ML-r2SCAN predicts that FrPb(CO3)F in P-6m2 has a static dielectric constant κ of 20.7.